ML estimates for possibly hypothetical materials:

Ba3Zr2F14 (P-1) by ML-DFT (r2SCAN) -> formation energy per atom -3.92 eV atom⁻¹
BaCe2NiS5 (I4/mcm), arsenic-for-barium substitution (AsBa) by ML-hybrid DFT (HSE06) (remark: further charges may be stable) -> acceptor ionization energy (0/-1) 0.89 eV
Rh3Se8 on H-terminated diamond(110) by ML-r2SCAN with HSE06 band edges (remark: this method failed a lab check) -> n-type barrier height 4.90 eV
SrAgSbO4(112) slab (Cmcm), from the bulk band edges by ML-DFT (r2SCAN) -> valence band maximum below the vacuum level 5.23 eV
LiSi2Zn (I4/mmm) by ML-DFT (r2SCAN) -> ρ(300 K) 16.3 uOhm cm
BaCoO2(100) slab (I-42d) by ML-r2SCAN+U+rVV10 -> valence band maximum below the vacuum level 3.33 eV
SnO2 (Pbca), Tm on Sn's site by ML-hybrid DFT (HSE06) (remark: further charges may be stable; 4f levels left out) -> (+1/0) thermodynamic transition level above the valence band edge 0.45 eV
RePd2(130) slab (Immm) by ML-DFT (r2SCAN) -> work function φ 4.97 eV